Estimates for ideal, clean interfaces

With estimated r²SCAN+rVV10, we obtain for Fd-3m TiW(110) [bcc (110)] on Pnma GdScO3(100) (remark: this method failed a lab check: work of separation) an ideal work of separation (W_sep) of 2.59 J/m².
Calculations on orthorhombic dicobalt silicide (100)/tetragonal Mo5Ge3(100) with estimated r²SCAN+rVV10 yield an ideal work of separation (W_sep) of 4.01 J/m².